Learned estimates of DFT results for possibly hypothetical materials (not first-principles results)

interface of AlAs0.4375Sb0.5625 with GaSb, coherently strained to (001)-oriented InP / ML-HSE06 with spin–orbit coupling (remark: this method failed a lab check) / VBO (AlAs0.4375Sb0.5625 relative to GaSb) -0.9 eV
interface of Al0.6875Ga0.3125P with GaAs0.75P0.25, coherently strained to (001)-oriented AlAs0.6875P0.3125 / ML-HSE06 with spin–orbit coupling (remark: this method failed a lab check) / VBO (Al0.6875Ga0.3125P relative to GaAs0.75P0.25) -0.7 eV
interface of In0.25Ga0.75Sb with Al0.5Ga0.5As0.375Sb0.625, coherently strained to (110)-oriented InP / ML-HSE06 with spin–orbit coupling (remark: this method failed a lab check) / VBO (In0.25Ga0.75Sb relative to Al0.5Ga0.5As0.375Sb0.625) 0.7 eV
interface of GaAs0.25Sb0.75 with In0.625Ga0.375As0.75Sb0.25, coherently strained to (001)-oriented InAs / ML-HSE06 with spin–orbit coupling (remark: this method failed a lab check) / VBO (GaAs0.25Sb0.75 relative to In0.625Ga0.375As0.75Sb0.25) 0.3 eV